Within ML-r²SCAN+rVV10 with HSE06 band edges, a trigonal SrMg2Sb2(0001)/trigonal GeO2(10-10) stack is found to have a valence offset (film less substrate) of 4.01 eV.